Approximate values from a learned model for possibly hypothetical materials (not calculations)

Formula	Symmetry	Case	Functional	Remark	Result
Na2La2Ti3O10	I4/mmm	-	ML-DFT-r2SCAN	-	optical dielectric constant 4.8
melt-quenched amorphous La₀.₃₃Si₀.₂₈Al₀.₂₂Sc₀.₁₇O₁.₆₄	-	-	ML-DFT-HSE06	a learned potential made the glass	estimated band gap (tail states included) 5.6 eV
Ba₂ZnSbO₆	Fm-3m	-	ML-DFT-r2SCAN	-	bulk modulus K 128 GPa
melt-quenched amorphous Hf₀.₅₈Si₀.₂₄Ba₀.₁Ti₀.₀₈O₁.₉	-	-	ML-r2SCAN with HSE06's shift	a learned potential made the glass; this method failed a lab check	estimated Tauc-plot optical bandgap 4.6 eV
a-SiO₂ with an Ag₃Pt metal gate	-	-	ML-DFT-r2SCAN	a learned potential made the glass	unrelaxed W_sep 0.2 J/m²
SrSbS₂I	P2₁/m	-	ML-DFT-r2SCAN	-	ion-clamped dielectric constant (r²SCAN) 6.0
CaTe₃Pt	P2₁/m	-	ML-DFT-r2SCAN	-	bulk modulus K 39 GPa
a-Y₀.₆N₀.₄O₁.₅–InAlAs₂ interface	-	-	ML-r2SCAN with hybrid band edges	a learned potential made the glass; this method failed a lab check	conduction band lineup (insulator measured from the semiconductor) 1.3 eV
Cs₂K₂Ba₃O₅	P-1	-	ML-DFT-HSE06	-	estimated bandgap energy 2.6 eV
junction between BiScO₃ and KNbO₃ grown on LaScO₃(001)	-	-	an ML model of a dielectric-dependent hybrid with spin–orbit coupling	this method failed a lab check	conduction band lineup (second layer measured from the first layer) -1.1 eV
FSiOCl	Pca2₁	-	ML-DFT-r2SCAN	-	ion-clamped dielectric constant (r²SCAN) 2.1
BiSn₄S₅	P2₁/m	-	ML-r2SCAN+rVV10	-	plasma energy 2.6 eV
thallous sulfide	Cmce	-	ML-DFT-r2SCAN	-	average electron effective mass 0.3 mₑ
Cs₂SiS₃	C2/m	-	ML-DFT-HSE06	-	E_form -1.3 eV/atom
junction between In₀.₃₁₂₅Ga₀.₆₈₇₅As₀.₂₅Sb₀.₇₅ and In₀.₇₅Ga₀.₂₅As₀.₃₇₅Sb₀.₆₂₅ grown on InP(001)	-	-	ML-HSE06 with spin–orbit coupling	this method failed a lab check	valence band lineup (first layer measured from the second layer) 0.0 eV
Al(111)/B₆O(10-11) interface	-	-	ML-r2SCAN+rVV10	this method failed a lab check	work of separation (WoS) 2.9 J/m²
CuCrSbS3	P212121	-	ML-DFT-r2SCAN	-	optical dielectric constant 14
(001) Ca₂Pd(PO₄)₂ surface	P2₁/c	from the bulk band edges	ML-DFT-r2SCAN	-	ionization potential 6.5 eV
C14H14F2N2CaO10S2	P-1	-	ML-r2SCAN+rVV10	-	average electron effective mass 11 mₑ
(100) Sr₂CoTi₂O₇ surface	P-42₁m	-	ML-r2SCAN+U	-	γ_surf 1.1 J/m²
(130) NiIrPt₂ surface	Cmmm	-	ML-DFT-PBEsol	-	γ_surf 2.3 J/m²
melt-quenched amorphous Te₀.₆₄Si₀.₁₆S₀.₁₄Ga₀.₀₆	-	-	an ML model of a learned potential	-	mass per unit volume 4.5 g/cm³
melt-quenched amorphous Ta₀.₅Se₀.₂₈Al₀.₂₂	-	-	ML-r2SCAN with HSE06's shift	a learned potential made the glass; this method failed a lab check	estimated Tauc-plot optical bandgap 2.5 eV
Ca₄Si₈AgSnPt₆	P-6	neutral missing Ca atom, Ca-rich	ML-DFT-r2SCAN	-	ΔEf 3.4 eV
ordered GaSb₀.₂₅As₀.₂₅P₀.₅	R3c	-	ML-r2SCAN+rVV10	-	average electron effective mass 0.13 mₑ
Cu₃Au(111)/MgBe₂N₂(0001) contact	-	-	ML-r2SCAN+rVV10 with HSE06 band edges	this method failed a lab check	Schottky barrier height for electrons 3.9 eV
LiC₂N₂	C2/m	Si on the N site, in the growth that favours it most	ML-r2SCAN with HSE06 band edges	further charges may be stable	defect formation energy at mid-gap 4.5 eV
(001) Y₅Si₄ surface	C2/m	-	ML-DFT-r2SCAN	-	work function 2.9 eV
NbAl₃₁	Cm	-	ML-DFT-HSE06	-	estimated bandgap energy 0.0 eV
Re(0001)/1L-WSi₂N₄ contact	-	-	ML-r2SCAN+rVV10 with HSE06 band edges	this method failed a lab check	Schottky barrier height for electrons 0.9 eV
Na3VO4	P2/c	-	ML-r2SCAN+rVV10	-	E_form -2.3 eV/atom
MnCu₃P₄O₁₃	C2	-	ML-DFT-HSE06	-	optical dielectric constant 3.2